Task: estimate the ML-r2SCAN+rVV10 result for P6/mmm LaGa2(0001) on R3m MoS2(0001) (remark: this method failed a lab check).
Answer: work of separation W_sep 1.75 J m⁻²

Task: estimate the ML-r2SCAN+rVV10 result for a cubic LiBr (110)/cubic Cu₃NbS₄ (110) junction (remark: this method failed a lab check).
Answer: work of separation W_sep 0.63 J m⁻²

Q: What does ML-r2SCAN+rVV10 give for Fm-3m TbN(100) on Fm-3m TiN(100) (remark: this method failed a lab check)?
A: The work of separation W_sep is 1.13 J m⁻².

Task: estimate the ML-r2SCAN+rVV10 result for P3121 GeO2(10-11) on Fm-3m NdTe(100) (remark: this method failed a lab check).
Answer: work of separation W_sep 2.07 J m⁻²

Q: What does ML-r2SCAN+rVV10 give for P42/mnm RuO2(110) on Fddd RuAl2(111), fit 2 (remark: this method failed a lab check)?
A: The work of separation W_sep is 3.30 J m⁻².

Q: What does ML-r2SCAN+rVV10 give for a rutile-type IrO₂ (110)/hexagonal ZrB₂ (112̄0) junction, coincidence cell 2 (remark: this method failed a lab check)?
A: The work of separation W_sep is 4.05 J m⁻².

Q: What does ML-r2SCAN+rVV10 give for Pnma YScO3(100) on Pnnm CoP2(010) (remark: this method failed a lab check)?
A: The work of separation W_sep is 1.33 J m⁻².

Task: estimate the ML-r2SCAN+rVV10 result for P63/mmc Ru(0001) on Fd-3m Y2Ti2O7(100) (remark: this method failed a lab check).
Answer: work of separation W_sep 1.08 J m⁻²

Q: What does ML-r2SCAN+rVV10 give for a 4H-CdBr₂ (0001) [4H polytype]/rhombohedral LiCoO₂ (101̄4) junction (remark: this method failed a lab check)?
A: The work of separation W_sep is 0.29 J m⁻².

Task: estimate the ML-r2SCAN+rVV10 result for P-4m2 HgCdTe2(001) [zincblende (100)] on Pm-3m LaSn3(100), fit 3 (remark: this method failed a lab check).
Answer: work of separation W_sep 0.95 J m⁻²

Task: estimate the ML-r2SCAN+rVV10 result for a tetragonal TiAl (101)/orthorhombic SrCaGe (100) junction (remark: this method failed a lab check).
Answer: work of separation W_sep 1.13 J m⁻²

Task: estimate the ML-r2SCAN+rVV10 result for a cubic CoAl (100)/hexagonal Zr (0001) junction (remark: this method failed a lab check).
Answer: work of separation W_sep 5.62 J m⁻²